Machine-learning estimates, not calculations

Within ML-estimated r2SCAN, diffusing Co interstitials with charge 0 in α-Al2O3 is found to have an activation energy for migration of 1.77 eV.
Within estimated r2SCAN, mobile interstitial Al in charge state +3 in ZrO2 (monoclinic) is found to have a hopping barrier for long-range diffusion of 2.21 eV.